The following values are all machine-learning estimates of the named functional's results, rather than calculations or measurements. Some random noise has been added.

For a single Ag interstitial next to substitutional Na on the Si site in SiGe, ordered as zinc blende (the real alloy is random) (remark: all defects neutral), the ML-HSE06 defect-defect binding energy is 3.2 eV.
For a vacant site bordered by four Sn in substitutional positions in Si (Fd-3m), the ML-HSE06 total association energy (energy released when the vacancy and all dopants come together, all species neutral) is 3.35 eV.
Turning to the nearest-neighbour configuration of one F atom in place of a host Ge atom and an extra Ru atom between lattice sites in Ge, the ML-HSE06 pair binding energy (neutral charge states, negative if unbound) amounts to 2.36 eV.
ML-HSE06 | SiGe, ordered as zinc blende (the real alloy is random) with Co substituting for Si sitting right next to Mn occupying one Si site | pair binding energy (energy of the isolated neutral defects minus that of the neutral pair) | 0.4 eV
For a complex of the Zn_Si substitutional defect and Ca at a site normally held by Si at nearest-neighbour separation in silicon, the ML-HSE06 association energy (energy released on pairing, with all species neutral) is 1.7 eV.
Question: For one Pt atom in an interstitial position trapped by a vacancy whose nearest neighbours include three As in silicon, what is the capture energy (drop in energy on adding one neutral interstitial to the neutral cluster) in ML-HSE06? Answer: 3.33 eV.
The ML-HSE06 data give the neutral-pair binding energy for a single Hf interstitial immediately neighbouring a single vanadium interstitial in silicon as 1.4 eV.
Evaluating the total binding energy (neutral cluster relative to all its separate neutral parts, positive if bound) for a cluster of one Se and two Al substituted next to a vacancy in germanium with ML-HSE06 gives 3.21 eV.
The entry for a defect pair in Si (Fd-3m) with Pd occupying one Si site next to an extra Ni atom between lattice sites records the ML-HSE06 neutral complex binding energy as about 1.9 eV.
